# ML estimates for known or invented materials (not first-principles results)

ML-HSE06+SOC run on In0.0625Al0.625Ga0.3125As/In0.125Al0.3125Ga0.5625As0.5625P0.4375 heterojunction, coherently strained to (001)-oriented In0.0625Al0.8125Ga0.125As0.9375Sb0.0625 (remark: this method failed a lab check) finished: conduction band offset ΔE_c (positive if lower in In0.0625Al0.625Ga0.3125As) = -0.1 eV
ML-r2SCAN+rVV10 run on SnHg8Te12Mo2 (space group Fm-3m), neutral V_Te, Te-rich chemical potentials finished: defect formation energy = 1.2 eV
ML-r2SCAN+rVV10 with HSE06 band edges run on C2H8TaNaO6V2 (space group P-1), v_Na (remark: further charges may be stable) finished: (0/-) defect level above the top of the valence band = 1.2 eV
ML-HSE06 hybrid DFT run on Cd2ZnO3 (space group P4/mmm) finished: predicted VBM–CBM gap = 0.8 eV
ML-QSGW run on Cu4HfO4 (space group P2_1/c) finished: predicted VBM–CBM gap = 3.0 eV
ML-r2SCAN meta-GGA run on Cs3PdH5 (space group P4/mbm) finished: ion-clamped dielectric constant (r²SCAN) = 3.2
ML-r2SCAN meta-GGA run on MgPdMo2O8 (space group P42/mmc), (102) surface finished: IP = 6.7 eV
ML-r2SCAN meta-GGA run on Ir3Ti on amorphous ZrO2 (remark: a learned potential made the glass; this method failed a lab check) finished: effective workfunction Φ_eff = 4.6 eV
ML-r2SCAN+rVV10 with HSE06 band edges run on InP(111)B with a Ba2PbO4(112) overlayer finished: valence band offset ΔE_v (positive if lower in InP) = -1.7 eV
ML-r2SCAN meta-GGA run on Ag2InTbTe4 (space group I-42m), (102) slab (remark: 4f levels left out) finished: IP = 5.4 eV
ML-r2SCAN meta-GGA run on NbCrC (space group Imma) finished: enthalpy of formation = -0.2 eV atom⁻¹
ML-r2SCAN meta-GGA run on SrAl4CdSe4S4 (space group P-1) finished: modulus of rigidity (G) = 17 GPa
ML-r2SCAN with HSE06 band edges run on Hf3Ge2/ZnO(0001) interface (remark: this method failed a lab check) finished: electron injection barrier = -0.7 eV
ML-r2SCAN meta-GGA run on K6FeSb5S12 (space group P2_12_12_1) (remark: without LO-TO splitting) finished: maximum zone-center phonon frequency (no LO-TO splitting) = 380 1/cm
ML-r2SCAN meta-GGA run on Pr4Hf2SiPdO14 (space group Imma) (remark: 4f levels left out) finished: predicted VBM–CBM gap = 1.3 eV
ML-RPBE run on CaAg2Al3 (space group P6/mmm), (0001) slab finished: energy of adsorption of OOH (GGA-RPBE) = 2.2 eV
ML-r2SCAN+rVV10 run on Pm-3m SrTiO3(100) on Fm-3m Rb2TeCl6(110) (remark: this method failed a lab check) finished: work of separation W_sep = 0.4 J/m^2
ML-r2SCAN+rVV10 run on CaMgBi2 (space group P4/nmm) finished: ω_p = 4.6 eV
ML-r2SCAN+rVV10 with HSE06 band edges run on RbYS2(10-14) with a ZnWO4(010) overlayer finished: valence band offset ΔE_v (positive if lower in RbYS2) = -2.3 eV
ML-r2SCAN+rVV10 run on ScNi2(110)/Bi2O2Se(103) interface (remark: this method failed a lab check) finished: work of separation W_sep = 2.7 J/m^2
ML-r2SCAN meta-GGA run on LaAg6IrS6 (space group C2/m), (101) slab, from the bulk band edges finished: IP = 5.1 eV
ML-r2SCAN+U run on SrPtS3 (space group Ibam) finished: hole effective mass m_p* = 1.1 m0
ML-r2SCAN+rVV10 with HSE06 band edges run on Ta(110)/Li3PO4(010) stack finished: electron injection barrier = 3.3 eV
ML-DD-RSH-CAM run on HfSnO4 (space group Cmmm), Sb on Sn's site (remark: further charges may be stable) finished: (+/0) defect level above the top of the valence band = 5.0 eV